At the ML-r2SCAN+rVV10 with HSE06 band edges level, platinum tetrafluoride (100) (Fdd2) covered by molybdenum dioxide (100) (P42/mnm) (remark: this method failed a lab check) shows an n-type SBH of 1.41 eV. At the ML-r2SCAN+rVV10 level, La4SnSb2 (I-42d) shows a bulk modulus B_0 of 56 GPa.